Machine-learning estimates, not calculations

cubic ScAl₃(111)/monoclinic ZnWO₄(110) interface by surrogate r2SCAN+rVV10 (remark: this method failed a lab check: work of separation) -> W_sep 1.84 J m-2
P63/mmc AgAlO2(10-10) on Cmc21 SrBi2Ta2O9(110) by surrogate r2SCAN+rVV10 -> W_sep 0.93 J m-2
cubic HfIr₃(100)/cubic MgIn₂S₄(100) interface by surrogate r2SCAN+rVV10 (remark: this method failed a lab check: work of separation) -> W_sep 2.6 J m-2
cubic ZrC(100)/rhombohedral Ba₂BiSbO₆(112̄0) interface by surrogate r2SCAN+rVV10 (remark: this method failed a lab check: work of separation) -> W_sep 1.71 J m-2
orthorhombic PdGe(011)/cubic V(111) interface by surrogate r2SCAN+rVV10 -> W_sep 4.03 J m-2
Pm-3m MgAg(110) on Pm-3m ThTe(111) by surrogate r2SCAN+rVV10 -> W_sep 1.6 J m-2
hexagonal YSi₂(101̄1)/cubic NbIr₃(110) interface by surrogate r2SCAN+rVV10 -> W_sep 4.31 J m-2
cubic Ba₃SnO(110)/rhombohedral LaCuO₃(101̄4) interface by surrogate r2SCAN+rVV10 -> W_sep 1.82 J m-2
monoclinic TaSb₂(001)/tetragonal Ga₂AsP(001) [zincblende (100)] interface by surrogate r2SCAN+rVV10 (remark: this method failed a lab check: work of separation) -> W_sep 2.01 J m-2
cubic NbN(100)/orthorhombic TaB(111) interface by surrogate r2SCAN+rVV10 -> W_sep 3.38 J m-2
Pm-3m FeRh(111) on Fm-3m Al(100) by surrogate r2SCAN+rVV10 -> W_sep 3.78 J m-2
orthorhombic AgCuS(001)/tetragonal LaOF(101) interface by surrogate r2SCAN+rVV10 -> W_sep 0.78 J m-2